Estimates for ideal, clean interfaces

crystal	theory	remark	work of separation [J/m²]
hexagonal Ti(0001)/body-centered cubic Li(110) interface	ML-estimated r2SCAN+rVV10	-	1.99
cubic MgS(100)/rhombohedral BaSiF6(11-20) interface	ML-estimated r2SCAN+rVV10	-	0.31
1T-PtTe2(0001)/scheelite-type CaZnF4(001) interface	ML-estimated r2SCAN+rVV10	this method failed a lab check: work of separation	0.26
I41/amd YSi2(001) on I4/mcm Ta2B(001)	ML-estimated r2SCAN+rVV10	-	4.75